* stack of two ZrNI monolayers: ML-r2SCAN+rVV10 (remark: this method failed a lab check) reversible work of separation per unit interface area 0.26 J m⁻²
* melt-quenched amorphous Ge$_{0.17}$As$_{0.58}$Se$_{0.25}$: ML-r2SCAN with HSE06's shift (remark: a learned potential made the glass; this method failed a lab check) estimated E$_{Tauc}$ 1.0 eV
* amorphous Sb48Al38Ti14 oxynitride with 21% N: ML-r2SCAN (remark: a learned potential made the glass) estimated band gap E$_g$ including band-tail states 2.2 eV
* HoWAu$_2$ intermetallic in Pnma, (210)-oriented surface: ML-LDA electron work function 4.3 eV
* melt-quenched amorphous In$_{0.47}$Ge$_{0.32}$Sn$_{0.21}$O$_{1.77}$: ML-r2SCAN (remark: a learned potential made the glass) ε$_s$ 13
* amorphous Co48Al27Ta14Cr11: ML-r2SCAN (remark: a learned potential made the glass; the modulus is about 15% above a fully relaxed glass's) elastic modulus (E) 157 GPa
* melt-quenched amorphous Sb$_{0.07}$Te$_{0.07}$Se$_{0.86}$: ML-r2SCAN (remark: a learned potential made the glass) ε$_s$ 12
* YGe(010) (Cmcm)/AlN(10-10) (P6$_3$mc) contact, fit 3: ML-r2SCAN+rVV10 with HSE06 band edges (remark: this method failed a lab check) electron injection barrier 2.3 eV
* TlNaPrNbO5 in P4/nmm: ML-r2SCAN ΔH$_f$ -2.7 eV/atom
* Ca$_4$Zn$_3$Ge (calcium zinc germanide) in R-3m, (11-26)-oriented surface: ML-r2SCAN electron work function 2.9 eV
* SrMgP$_3$O$_2$N$_5$ in P2$_1$/c, Li incorporated on the Sr sublattice (Li$_{Sr}$): ML-DD-RSH-CAM (remark: further charges may be stable) (0/-) thermodynamic transition level above the valence band edge 1.4 eV
* KIrOS in P-3m1: ML-r2SCAN modulus of rigidity 48 GPa